## Li3YB2O6 [C2/m, no. 12]
ML-r2SCAN meta-GGA results
theoretical minimum κL: 1.72 W/m·K

## In3Cu2RhZrSc2 [P1, no. 1]
ML-r2SCAN meta-GGA results
remark: probably metallic, and in good metals electrons carry most of the heat
theoretical minimum κL: 0.768 W/m·K

## Sc2AgBi [Cmcm]
ML-r2SCAN meta-GGA results
remark: probably metallic, and in good metals electrons carry most of the heat
theoretical minimum κL: 0.552 W/m·K

## Sc3Zr2Se4 [P2/m]
ML-r2SCAN meta-GGA results
remark: probably metallic, and in good metals electrons carry most of the heat
theoretical minimum κL: 0.823 W/m·K